Values estimated by a neural network for materials that may not exist (not simulated directly)

With ML-r2SCAN+U, we obtain for Co1 F6 Nb1(001) (I4/mmm, tetragonal) a surface energy of 0.28 J/m².
Calculations on Ga1 Te2 Tl1(10-1) (C2, monoclinic) with ML-DFT-r2SCAN yield a surface energy of 0.19 J/m².